Machine-learning estimates for real and hypothetical materials (not calculations)

ML-DFT-HSE06 gives K2PuCl6 (P-1, #2) a predicted band gap of 2.69 eV. ML-DFT-HSE06 predicts that K3Bi7O9Se3 (P63) has a predicted band gap of 2.49 eV. ML-DFT-HSE06 predicts that SnGe9 (P-1) has a predicted band gap of 0.56 eV. ML-DFT-HSE06 predicts that Sr2MgGe2O7 (P-42_1m, #113) has a predicted band gap of 5.45 eV.